# Surrogate-model predictions for materials that may not exist (not simulated directly)

tetragonal Pd4Se(001)/ZnMgTe2(100) [P-4m2] [zincblende (110)] by ML-r2SCAN+rVV10 (remark: this method failed a lab check) -> interface separation energy 1.89 J/m²
Ag2GaAlSe4 in I-4, #82, Mn on the Ga site by ML-r2SCAN+rVV10 with HSE06 band edges (remark: further charges may be stable) -> (0/−) thermodynamic transition level above the valence band edge 0.60 eV